ML-DFT-r2SCAN predicts that the neutral S vacancy in monoclinic CuAlP₂S₆ [P2₁/c, monoclinic] (S-rich) has a formation energy E_f of 1.29 eV.
ML-r2SCAN, quasi-harmonic to first order gives tetragonal SrZr₃N₄ [I4/mmm, tetragonal] a r²SCAN orientation-averaged coefficient of linear thermal expansion at room temperature of 8.8 ppm/K.